Properties predicted by machine learning for real and hypothetical materials.

PtSe₂(0001)/Te(101̄0) contact | ML-r2SCAN+rVV10 with HSE06 band edges (remark: this method failed a lab check) | electron barrier height 0.4 eV
YbSi₂(101̄1)/AlSb(100) contact | ML-r2SCAN+rVV10 with HSE06 band edges (remark: this method failed a lab check) | electron barrier height 1.1 eV